Approximate values: calculated results with some random noise added.

System: migration of the Al_Ti–Vac_Ti pair in rutile TiO₂ (5- charge state) (remark: The guest and the vacancy have formal charges of one sign, so they may repel, and be kept together only by the definition); functional: approximate r2SCAN meta-GGA; highest saddle-point energy for solute jumps: about 2.1 eV.
This section concerns Hf on Al's site next to a vacancy of O in rhombohedral LaAlO3 (R-3c), whose pair binding energy (Hf_Al[+] + Vac_O[0] + e⁻ ⇌ (Hf_Al-Vac_O)[0], energy cost of separating the pair) in approximate HSE06 hybrid DFT is about 0.6 eV.
For reference, the approximate r2SCAN meta-GGA segregation free energy at grain boundaries (ΔF_seg) for Cd in hcp Co at 400 K is -0.58 eV.
The approximate HSE06 hybrid DFT pair binding energy (neutral defects, energy cost of separating the pair) for a nearest-neighbor Nb_Zr–Mg_Zr pair in monoclinic ZrO₂ is 2.38 eV.
What does approximate r2SCAN (VASP, relaxed) give for the n-SBH change of Se_Si in the film at the a-Ti₀.₅₀Si₀.₅₀/Si interface (wide sample 6, site 14, coordination: 5 Ti, 2 Si)? 0.06 eV.
With the approximate HSE06 hybrid DFT functional, the (3+/2+) CTL above the VBM for a nearest-neighbor Vac_O–Ti_Zr pair in monoclinic ZrO₂ works out to -0.22 eV.
